Estimated by a model fitted to DFT

estimated r²SCAN+rVV10 predicts that the Cu(110)/PtGe$_2$(101) interface has a work per unit area to separate the interface into two free surfaces of 2.49 J/m2. estimated r²SCAN+rVV10 gives the TiIr$_3$(110)/WB$_2$(0001) interface a work per unit area to separate the interface into two free surfaces of 6.21 J/m2. estimated r²SCAN+rVV10 gives the Ni$_3$N(10$\bar{1}$1)/FePt(101) interface a work per unit area to separate the interface into two free surfaces of 3.57 J/m2. estimated r²SCAN+rVV10 predicts that the Ge$_3$N$_4$(10$\bar{1}$0)/SrF$_2$(110) interface has a work per unit area to separate the interface into two free surfaces of 1.24 J/m2. estimated r²SCAN+rVV10 gives the MnSe(100)/LaTaO$_4$(100) interface a work per unit area to separate the interface into two free surfaces of 1.03 J/m2. estimated r²SCAN+rVV10 predicts that the P(010)/YScO$_3$(001) interface has a work per unit area to separate the interface into two free surfaces of 0.5 J/m2. estimated r²SCAN+rVV10 gives Pbam Bi2Al4O9(010) on Fm-3m BaO(100) a work per unit area to separate the interface into two free surfaces of 0.59 J/m2. estimated r²SCAN+rVV10 gives the LaMg$_2$(111)/monoclinic MoO$_2$(10$\bar{1}$) interface a work per unit area to separate the interface into two free surfaces of 3.25 J/m2. estimated r²SCAN+rVV10 gives the TaC(110)/Al$_3$Sc(111) interface (remark: this method has passed no lab check, and failed one on pairs that react) a reversible work per unit area to separate the interface into two free surfaces of 3.65 J/m2. estimated r²SCAN+rVV10 gives the TiSi$_2$(021) [Cmcm]/Ir$_2$Si(010) interface a work per unit area to separate the interface into two free surfaces of 3.92 J/m2. estimated r²SCAN+rVV10 predicts that the NbC(100)/AgInTe$_2$(110) interface (remark: this method failed a lab check: work of separation) has a work per unit area to separate the interface into two free surfaces of 0.78 J/m2. estimated r²SCAN+rVV10 gives the BiOI(001)/AgAlSe$_2$(101) interface a work per unit area to separate the interface into two free surfaces of 0.21 J/m2. estimated r²SCAN+rVV10 gives Pnma NiSi(001) on I-42d CuBS2(101) (remark: this method failed a lab check: work of separation) a work per unit area to separate the interface into two free surfaces of 1.75 J/m2. estimated r²SCAN+rVV10 gives the MgCu$_2$(100)/NbC(100) interface a work per unit area to separate the interface into two free surfaces of 2.26 J/m2. estimated r²SCAN+rVV10 gives P6/mmm YSi2(10-11) on Pm-3m ZrIr3(110) a work per unit area to separate the interface into two free surfaces of 4.77 J/m2. estimated r²SCAN+rVV10 predicts that the NiAs(10$\bar{1}$1)/Ge(111) interface (remark: this method failed a lab check: work of separation) has a work per unit area to separate the interface into two free surfaces of 1.92 J/m2. estimated r²SCAN+rVV10 gives the RuSb$_2$(101)/MgTa$_2$O$_6$(100) interface a work per unit area to separate the interface into two free surfaces of 0.6 J/m2. estimated r²SCAN+rVV10 gives the Cs$_2$Se$_3$(010)/ZnAs$_2$(100) interface a work per unit area to separate the interface into two free surfaces of 0.45 J/m2. estimated r²SCAN+rVV10 gives the Co$_2$MnSn(110)/RbO(011) interface (remark: this method failed a lab check: work of separation) a work per unit area to separate the interface into two free surfaces of 0.48 J/m2. estimated r²SCAN+rVV10 gives the MoO$_2$(100)/Au(111) interface (remark: this method has passed no lab check, and failed one on pairs that react) a reversible work per unit area to separate the interface into two free surfaces of 1.07 J/m2. estimated r²SCAN+rVV10 gives the TaNi$_2$(110)/NdS(100) interface a work per unit area to separate the interface into two free surfaces of 2.17 J/m2. estimated r²SCAN+rVV10 predicts that the Ta(110)/Ti$_3$AlN(100) interface has a work per unit area to separate the interface into two free surfaces of 3.83 J/m2. estimated r²SCAN+rVV10 predicts that the LiNbO$_3$(11$\bar{2}$0)/Na$_2$HgO$_2$(001) interface has a work per unit area to separate the interface into two free surfaces of 0.36 J/m2. estimated r²SCAN+rVV10 predicts that the LaCd(110)/Dy$_2$O$_2$Te(103) interface (remark: this method failed a lab check: work of separation) has a work per unit area to separate the interface into two free surfaces of 1.5 J/m2.